Machine-learning estimates, not calculations

* Tl(0001) on ZnTiO3(0001) (ilmenite structure): ML-estimated r2SCAN+rVV10 (remark: this method failed a lab check: a work of adhesion's change between two substrates) work of separation 0.69 J/m²
* orthorhombic BaZnOS(011) on monoclinic As₂Te₃(001): ML-estimated r2SCAN+rVV10 work of separation 0.51 J/m²
* rhombohedral Pt₃Te₄(0001) on hexagonal YGa₂(0001): ML-estimated r2SCAN+rVV10 work of separation 2.69 J/m²
* R-3m GaGeTe(0001) on R-3m Cs2O(0001): ML-estimated r2SCAN+rVV10 work of separation 0.31 J/m²
* Al₃Sc(111) on top of ZnF₂(110) (rutile structure): ML-estimated r2SCAN+rVV10 (remark: this method failed a lab check: a work of adhesion's change between two substrates) work of separation 0.97 J/m²
* monoclinic NdPO₄(010) on tetragonal SnO(001): ML-estimated r2SCAN+rVV10 work of separation 0.26 J/m²
* I-43d Cu15Si4(110) on Fm-3m Rb2PtCl6(110): ML-estimated r2SCAN+rVV10 (remark: this method failed a lab check: work of separation) work of separation 0.82 J/m²
* hexagonal Dy(0001) on Co2Si-type Ni₂Ge(100): ML-estimated r2SCAN+rVV10 work of separation 3.32 J/m²
* cubic Ta₃Al₂C(100) on orthorhombic SrCO₃(101): ML-estimated r2SCAN+rVV10 (remark: this method failed a lab check: work of separation) work of separation 1.21 J/m²
* TiAl(101) on top of LaGaO₃(010) (orthorhombic perovskite structure): ML-estimated r2SCAN+rVV10 (remark: this method failed a lab check: a work of adhesion's change between two substrates) work of separation 2.86 J/m²
* Rh(001) on top of TiSi₂(001) (C54 structure): ML-estimated r2SCAN+rVV10 (remark: this method has passed no lab check, and failed one on pairs that react) work of separation 5.34 J/m²
* orthorhombic Pd₂B(110) on cubic Co₂MnGa(110): ML-estimated r2SCAN+rVV10 work of separation 3.11 J/m²
* monoclinic Pt₃Si(110) on orthorhombic SrSi₆N₈(010): ML-estimated r2SCAN+rVV10 (remark: this method failed a lab check: work of separation) work of separation 2.57 J/m²
* hexagonal TaSi₂(101̄0) on cubic PrH₂(110): ML-estimated r2SCAN+rVV10 work of separation 2.3 J/m²
* monoclinic Pt₃Si(111̄) on tetragonal Ti₅Te₄(100): ML-estimated r2SCAN+rVV10 work of separation 1.84 J/m²
* cubic ZrC(100) on orthorhombic Ru₂Si(001): ML-estimated r2SCAN+rVV10 work of separation 3.07 J/m²
* body-centered cubic Na(100) on tetragonal InGaAs₂(112) [zincblende (110)]: ML-estimated r2SCAN+rVV10 (remark: this method failed a lab check: work of separation) work of separation 1.01 J/m²
* tetragonal AgTaF₆(001) on rhombohedral RbErS₂(0001): ML-estimated r2SCAN+rVV10 work of separation 0.64 J/m²
* Pmmn Ag3Sn(100) on P63/mmc Zr(0001): ML-estimated r2SCAN+rVV10 work of separation 2.81 J/m²
* Pm-3m ScAl3(100) on I4/mmm TaNi2(112): ML-estimated r2SCAN+rVV10 work of separation 4.61 J/m²
* hexagonal Sc₅Si₃(101̄0) on hexagonal WN(101̄0): ML-estimated r2SCAN+rVV10 work of separation 2.96 J/m²
* tetragonal Nb₅Te₄(100) on pyrochlore-type La₂Zr₂O₇(110): ML-estimated r2SCAN+rVV10 (remark: this method failed a lab check: work of separation) work of separation 1 J/m²
* rhombohedral HgIn(011̄2) on Chevrel-phase Mo₃Te₄(101̄1): ML-estimated r2SCAN+rVV10 work of separation 0.85 J/m²
* hexagonal Hf(101̄0) on orthorhombic SrCaGe(001): ML-estimated r2SCAN+rVV10 (remark: this method failed a lab check: work of separation) work of separation 1.69 J/m²
* orthorhombic BaAg₂(011) on cubic TmAu(100): ML-estimated r2SCAN+rVV10 work of separation 1.67 J/m²
* Pm-3m SmRh(110) on P6/mmm YCu5(0001): ML-estimated r2SCAN+rVV10 work of separation 2.94 J/m²
* rhombohedral Y₂C(0001) on delafossite PtCoO₂(011̄2): ML-estimated r2SCAN+rVV10 work of separation 3.99 J/m²
* cubic NbC(100) on A15 W(100): ML-estimated r2SCAN+rVV10 work of separation 4.19 J/m²
* P4/nmm TmOI(001) on F-43m CdTe(110): ML-estimated r2SCAN+rVV10 work of separation 0.18 J/m²
* pyrite-type PtAs₂(110) on tetragonal CdSnAs₂(110): ML-estimated r2SCAN+rVV10 work of separation 1.37 J/m²
* Ti(0001) on top of Sn-terminated Zr₂SnC(0001) (211 MAX structure): ML-estimated r2SCAN+rVV10 (remark: this method has passed no lab check, and failed one on pairs that react) work of separation 3.66 J/m²
* cubic Co₂MnSi(110) on double perovskite Ca₃WO₆(101̄): ML-estimated r2SCAN+rVV10 (remark: this method failed a lab check: work of separation) work of separation 1.52 J/m²